ML estimates for known or invented materials

Calculations on a Li(Zn) center in TiZnO3 in No. 148 with an ML model of the study of a defect (r2SCAN, against HSE06's band edges) (remark: further charges may be stable) yield a defect formation energy E_f (E_F at midgap, most favorable chemical potentials) of 0.20 eV.

Calculations on Pd on Ag's site in Ag2CuAsO4 in P1 with an ML model of the study of a defect (r2SCAN, against HSE06's band edges) (remark: further charges may be stable) yield a defect formation energy E_f (E_F at midgap, most favorable chemical potentials) of 0.91 eV.

Calculations on a V(Sb) center in GdCa2SbO6 in No. 7 (at the defect's most favorable μ limit) with ML-r2SCAN with HSE06 band edges (remark: further charges may be stable) yield a ΔH_f (E_F = E_VBM + E_g/2) of 4.94 eV.

With ML-r2SCAN with HSE06 band edges, we obtain for a Ni(i) center in ordered Mg0.125Zn0.875O in No. 216 (at the defect's most favorable μ limit) (remark: further charges may be stable) a ΔH_f (E_F = E_VBM + E_g/2) of 1.93 eV.

Calculations on Y on Mg's site in Ba2MgSi2O7 in C2/c (in the growth that favours it most) with ML-r2SCAN with HSE06 band edges (remark: further charges may be stable) yield a ΔH_f (E_F = E_VBM + E_g/2) of -0.09 eV.

With ML-r2SCAN with HSE06 band edges, we obtain for an As(Sn) center in SnBeAs2 in No. 122 (at the defect's most favorable μ limit) (remark: further charges may be stable) a ΔH_f (E_F = E_VBM + E_g/2) of 0.98 eV.

Calculations on a F(O) center in Mn2ZnO3 in No. 12 with an ML model of the study of a defect (r2SCAN, against HSE06's band edges) (remark: further charges may be stable) yield a defect formation energy E_f (E_F at midgap, most favorable chemical potentials) of 0.25 eV.

With ML-r2SCAN with HSE06 band edges, we obtain for a F(O) center in BeZn3O4 in No. 31 (at the defect's most favorable μ limit) (remark: further charges may be stable) a ΔH_f (E_F = E_VBM + E_g/2) of -0.38 eV.

Calculations on a C(O) center in LaOS in No. 64 (at the defect's most favorable μ limit) with ML-r2SCAN with HSE06 band edges (remark: further charges may be stable) yield a ΔH_f (E_F = E_VBM + E_g/2) of 6.51 eV.

With ML-r2SCAN with HSE06 band edges, we obtain for Cr on Ga's site in AgGaGeS4 in I-4 (in the growth that favours it most) (remark: further charges may be stable) a ΔH_f (E_F = E_VBM + E_g/2) of 1.25 eV.

With an ML model of the study of a defect (r2SCAN, against HSE06's band edges), we obtain for a H(i) center in Cd2Mg2As2Se in No. 166 (remark: further charges may be stable) a defect formation energy E_f (E_F at midgap, most favorable chemical potentials) of 1.44 eV.

With an ML model of the study of a defect (r2SCAN, against HSE06's band edges, with one trapped carrier's self-interaction removed), we obtain for a F(O) center in alumotantite (TaAlO4) (remark: further charges may be stable) a defect formation energy E_f (E_F at midgap, most favorable chemical potentials) of -1.09 eV.

With an ML model of the study of a defect (r2SCAN, against HSE06's band edges), we obtain for a H(i) center in Al2CTe in No. 122 (remark: further charges may be stable) a defect formation energy E_f (E_F at midgap, most favorable chemical potentials) of 0.81 eV.

Calculations on an O(F) center in NiTlF6 in No. 148 (at the defect's most favorable μ limit) with ML-r2SCAN with HSE06 band edges (remark: further charges may be stable) yield a ΔH_f (E_F = E_VBM + E_g/2) of 2.25 eV.

With an ML model of the study of a defect (r2SCAN, against HSE06's band edges, with one trapped carrier's self-interaction removed), we obtain for an O(H) center in C10H10BrNS in No. 2 (remark: further charges may be stable) a defect formation energy E_f (E_F at midgap, most favorable chemical potentials) of 1.56 eV.

With an ML model of the study of a defect (r2SCAN+rVV10, against HSE06's band edges), we obtain for a H(i) center in ordered Mg0.25Hg0.75Te in No. 215 (remark: further charges may be stable) a defect formation energy E_f (E_F at midgap, most favorable chemical potentials) of 1.38 eV.